Estimates, from a fitted model

fwiw the ML-estimated incompressibility of NbSiVZr is 117 gigapascals
fwiw the ML-estimated enthalpy of formation ΔH_f of Pd4La is -0.52 eV/atom
fwiw the ML-estimated band-gap energy of Ba2H5N3Rb2 is 4.43 electron volts
fwiw the ML-estimated band-gap energy of Na3IrRh3Se8 is 0.71 electron volts